Machine-learning estimates, not calculations

CuAu-I ordered In0.5Ga0.5As, Mo-N pair (Mo_{Ga}–N_{i}), an ordered alloy | ML-predicted hybrid DFT (HSE06) | association energy ((Mo_{Ga}-N_{i})^{+} formed from Mo_{Ga}^{+} + N_{i}^{0}, energy cost of separating the pair) 0.38 eV
HfO2 [Pca21], Be on Hf's site next to interstitial C | surrogate hybrid DFT (HSE06) | association energy ((Be_{Hf}-C_{i})^{4+} formed from Be_{Hf}^{0} + C_{i}^{4+}, energy cost of separating the pair) 2.58 eV